ML estimates for materials that may not exist (not first-principles results)

When Chevrel-phase Mo6ThS8 is calculated with ML-r2SCAN, the hole eff. mass is 1.56 m_e.
When Pm-3m MgAg(110) on Pmc21 AlGaN2(010) [wurtzite (10-10)] is calculated with ML-r2SCAN+rVV10 (remark: this method failed a lab check), the work of separation (WoS) is 1.81 J/m2.